ML estimates

a Cd0.25Mg0.75Se0.6875Te0.3125/In0.875Ga0.125As0.8125Sb0.1875 heterostructure, pseudomorphic on InP(001) was studied in ML-HSE06 + SOC (remark: this method failed a lab check), where its hole barrier from the first layer into the second equals -1.14 eV. Ca2Ga2SiSbPt4 [P-4m2, #115] was studied in ML-DFT-PBEsol, where its formation energy equals -0.84 eV/atom. Within ML-r²SCAN+rVV10 with HSE06 band edges, scheelite-structured HfGeO4(112) with a Cu(001) overlayer is found to have an electron barrier of 2.85 eV. a (111)-oriented MnAgZn3 surface [Fm-3m, #225] was studied in an ML model of the study of adsorption in HSE06+D4 (starting from r²SCAN's structures), where its adsorption energy of H by HSE06+D4 equals -0.16 eV. Ba in Au at 700 K was studied in ML-DFT-r2SCAN, where its free energy of segregation to grain boundaries equals -1.61 eV. a GaP/Al0.3125Ga0.6875As0.25P0.75 heterostructure, pseudomorphic on AlP(001) was studied in ML-HSE06 + SOC (remark: this method failed a lab check), where its electron barrier from the first layer into the second equals -0.12 eV. Within ML-r²SCAN+rVV10, TiO2-SiO2-BaO glass (molar ratio 69:26:5) (remark: a learned potential made the glass) is found to have a Young's modulus of 92 GPa. Within ML-r²SCAN+U+rVV10, Ba4Cu3O7 [R-3m, #166] is found to have a formation energy of -2.02 eV/atom. the LaRu2–Ge(111) interface was studied in ML-r²SCAN with HSE06 band edges (remark: this method failed a lab check), where its electron barrier equals 0.53 eV. Within ML-r²SCAN with HSE06 band edges, the CoPt–SiGe(110) interface (remark: this method failed a lab check) is found to have an electron barrier of 0.79 eV. Within ML-r²SCAN with HSE06's shift, ZnO-WO3-GeO2 glass (molar ratio 53:27:20) (remark: a learned potential made the glass; this method failed a lab check) is found to have a predicted Tauc gap of 4.13 eV. A Sn substitutional on Bi in CaMg2Bi2 [P-3m1, #164] was studied in ML-DFT-HSE06 (remark: further charges may be stable), where its transition level above valence band (+1/0) equals 0.01 eV. Within ML-r²SCAN+rVV10, the Pb(110)–ML Bi2Se3 interface is found to have a unrelaxed work of separation of 0.47 J/m². Within ML-r²SCAN+rVV10, KLaO2(0001) (R-3m) covered by HfS3(001) (P21/m) (remark: this method failed a lab check) is found to have a work of separation of 0.34 J/m². A Co substitutional on N in ZnSiN2 (zinc silicon nitride) [R-3m, #166] was studied in ML-DFT-HSE06 (remark: further charges may be stable), where its transition level above valence band (0/-1) equals 1.90 eV. The (11-20) surface of Sc2(SO4)3 [R-3c] (from the bulk band edges) was studied in ML-DFT-r2SCAN, where its ionization potential equals 9.08 eV. Within ML-DD-RSH-CAM, a Si substitutional on Ga in ordered Ga0.5Al1.5O3 [P-1, #2] (remark: further charges may be stable) is found to have a transition level above valence band (+1/0) of 7.30 eV. Ba6AsP2N [P21/c] was studied in ML-r²SCAN+rVV10, where its electron effective mass equals 0.41 m_e. Within ML-r²SCAN with HSE06 band edges, MoIr on AlGaAs2(001) (remark: this method failed a lab check) is found to have an electron barrier of 0.91 eV. Within ML-DFT-HSE06, amorphous Ge28As43Ga29 (remark: a learned potential made the glass) is found to have a predicted gap without tail states of 1.82 eV. Within ML-DFT-HSE06, C14H14N6O [Cc] is found to have a predicted band gap of 3.98 eV. BiHo3S6 [P21/m, #11] was studied in ML-DFT-r2SCAN, where its bulk modulus equals 70 GPa. ordered ZrSb0.5P1.5 [P-4m2, #115] was studied in ML-DFT-r2SCAN, where its formation energy equals -0.93 eV/atom. Within ML-DFT-r2SCAN, a (001)-oriented Hf4TiSiO6 surface [C2/m, #12] is found to have a work function of 3.78 eV.